ML-r2SCAN meta-GGA gives cubic Ni27Si26Ti (space group Pm-3m) a formation energy of -0.23 eV/atom.

ML-r2SCAN meta-GGA predicts that Nb2MoGaC2 (space group P63/mmc) has a shear modulus of 130 GPa.

ML-r2SCAN with hybrid band edges predicts that the amorphous Si0.6Hf0.4O1.71N0.19/InGaSb2 heterojunction (remark: a learned potential made the glass; this method failed a lab check) has an electron barrier of 3.66 eV.

ML-r2SCAN+rVV10 gives Ga2Te3 (space group P21/c) a hole mass of 0.78 m_e.

ML-r2SCAN meta-GGA predicts that monoclinic CuHoMgS2Te (space group Cc) has a formation energy of -1.41 eV/atom.

ML-r2SCAN meta-GGA gives the (001) surface of Hf2Ni5Cu2 (space group C2/m) a work function of 4.62 eV.

ML-r2SCAN meta-GGA gives τ-B6Co21V2 a formation energy of -0.16 eV/atom.

an ML model of a dielectric-dependent hybrid + SOC predicts that SrHfO3/Ba0.5Sr0.5Zr0.75Sn0.25O3, (001) orientation, at the in-plane lattice constant of Ba0.5Pb0.5SnO3 (remark: this method failed a lab check) has a hole barrier from the first layer into the second of 0.04 eV.

ML-HSE06 hybrid DFT predicts that amorphous Ta28As19Se53 (at.%) (remark: a learned potential made the glass) has a predicted gap without tail states of 2.20 eV.

ML-r2SCAN+rVV10 gives amorphous Si50Y35Cu15 oxynitride with 32% N (remark: a learned potential made the glass) a density of 4.05 g/cm³.

ML-r2SCAN+rVV10 gives AlSiS3 (space group P-31m) (remark: without LO-TO splitting) a highest zone-center phonon of 609 cm-1.

ML-r2SCAN meta-GGA predicts that crystalline Ti3IrC4 on top of amorphous Al2O3 (remark: a learned potential made the glass) has a unrelaxed work of separation of 1.18 J/m².

ML-r2SCAN meta-GGA predicts that tetragonal AlSr2Zn7 (space group P-4m2) has a plasma frequency of 5.68 eV.

ML-HSE06 hybrid DFT predicts that Mg4SiN4 (space group Cmcm) has a predicted band gap of 3.06 eV.

ML-RPBE predicts that the orthorhombic Au15Co5Hf4(100) surface (space group Ama2) has an adsorption energy of H by RPBE of 0.01 eV.

ML-r2SCAN+rVV10 predicts that the tetragonal ZnSiAs2(110)/hexagonal AlN(11-20) interface (remark: this method failed a lab check) has a work of separation of 1.27 J/m².

ML-r2SCAN+rVV10 predicts that triclinic Ag2CdSSiTe3 (space group P1) has a shear modulus of 13.8 GPa.

ML-r2SCAN meta-GGA gives the (101) surface of Nb14Se5 (space group Pnma) a surface energy of 1.49 J/m2.

ML-r2SCAN+rVV10 predicts that the tetragonal Pt2Si(101)/hexagonal AlTi4N3(0001) interface (remark: this method failed a lab check) has a work of separation of 4.34 J/m².

ML-r2SCAN+rVV10 predicts that CuAu(101) on top of SrSnO3(001) (remark: this method failed a lab check) has a work of separation of 1.27 J/m².

an ML model of the study of a defect (r2SCAN, against HSE06's band edges, with one trapped carrier's self-interaction removed) gives a Mn-on-Al substitution in tetragonal Al4C2SSe (space group I-4) (remark: further charges may be stable) a defect's formation energy in mid-gap, under the growth that favours it of 1.82 eV.

ML-HSE06 hybrid DFT predicts that Fe2HfGe (space group Cmcm) has a predicted band gap of 0.00 eV.

ML-r2SCAN and r2SCAN+rVV10 gives trigonal MgS2Zn (space group P3m1) an electronic permittivity of 4.57.

ML-r2SCAN meta-GGA predicts that rhombohedral Bi5CaY4 (space group R-3m) has a plasma frequency of 2.59 eV.